| compound | space group | case | theory | remark | result |
|---|---|---|---|---|---|
| Pm-3m Rb3AuO(110) on P4mm PbTiO3(100) | - | - | ML-r2SCAN+rVV10 with HSE06 band edges | - | valence offset (film less substrate) 1.0 eV |
| orthorhombic scandium iridium silicide Sc$_3$Ir$_4$Si$_4$ | #71 | (010) surface | ML-PBEsol | - | surface energy 2.0 J/m² |
| ZrNb(PO4)3 | R3c | - | ML-HSE06 | - | electronic permittivity 2.9 |
| tetragonal AuLa$_2$In$_2$ intermetallic | #127 | - | ML-r²SCAN | - | shear modulus 24 GPa |
| melt-quenched amorphous In$_{0.69}$Si$_{0.17}$Zn$_{0.14}$O$_x$ | - | - | ML-r²SCAN | a learned potential made the glass | static dielectric constant 14 |
| RuAl(110) on Ta-ended Ta2B(001) (CuAl2 structure) | - | - | ML-r2SCAN+rVV10 | this method failed a lab check | work of separation 5.1 J/m² |
| trigonal potassium thallium molybdenum oxide KTlMo$_2$O$_8$ | #164 | - | ML-r2SCAN and HSE06 | - | electronic permittivity 3.0 |
| cubic Co(111) deposited on hexagonal Sr$_3$GaN$_3$(0001) | - | - | ML-r2SCAN+rVV10 | this method failed a lab check | work of separation 1.8 J/m² |